# Values estimated by a neural network (not calculations)

PdBi<sub>2</sub> contact to single-layer SnS<sub>2</sub> by ML-r2SCAN+rVV10 → unrelaxed work of separation 0.4 J/m²
monolayer Bi2Te3 on HfSiS by ML-r2SCAN+rVV10 → unrelaxed work of separation 0.3 J/m²
Au(110) contact to single-layer HfS<sub>2</sub> by ML-r2SCAN+rVV10 → unrelaxed work of separation 0.7 J/m²
ZrSiS contact to single-layer SnS<sub>2</sub> by ML-r2SCAN+rVV10 → unrelaxed work of separation 0.2 J/m²
monolayer BiOI on Td-WTe2 by ML-r2SCAN+rVV10 → unrelaxed work of separation 0.2 J/m²
Nb<sub>2</sub>CS<sub>2</sub> contact to single-layer PdSe<sub>2</sub> by ML-r2SCAN+rVV10 → unrelaxed work of separation 0.3 J/m²
monolayer MoS2 on HfSiS by ML-r2SCAN+rVV10 → unrelaxed work of separation 0.3 J/m²
RhTe<sub>2</sub> contact to single-layer PtSe<sub>2</sub> by ML-r2SCAN+rVV10 → unrelaxed work of separation 0.4 J/m²
RhTe<sub>2</sub> contact to single-layer SnS by ML-r2SCAN+rVV10 → unrelaxed work of separation 0.4 J/m²
Cd(0001) contact to single-layer PtSe<sub>2</sub> by ML-r2SCAN+rVV10 → unrelaxed work of separation 0.6 J/m²
monolayer MoSi2N4 on Pb(110) by ML-r2SCAN+rVV10 → unrelaxed work of separation 0.3 J/m²
monolayer h-BN on Ru(10-11) by ML-r2SCAN+rVV10 → unrelaxed work of separation 0.7 J/m²
1T-TaSe<sub>2</sub> contact to single-layer arsenene by ML-r2SCAN+rVV10 → unrelaxed work of separation 0.3 J/m²
TiS<sub>2</sub> contact to single-layer ZrS<sub>3</sub> by ML-r2SCAN+rVV10 → unrelaxed work of separation 0.3 J/m²
NbC(100) contact to single-layer SnO by ML-r2SCAN+rVV10 → unrelaxed work of separation 0.7 J/m²
CoSi<sub>2</sub>(110) contact to single-layer MoSe<sub>2</sub> by ML-r2SCAN+rVV10 → unrelaxed work of separation 0.7 J/m²